Estimates, from a fitted model

compound | ML-estimated atomic volume [Å³ per atom]
Al12Fe4Mg5Si6Tm5 is 16.92
P3Sc is 17.21
Ce6ClN3S4 is 22.1
ErFePt4 is 16.24
PdRb2S2 is 26.4
Mg2N3V is 11.89
Cl3MnMoO3Tl is 22.1
As2Au5F21 (P4_12_12) is 15.07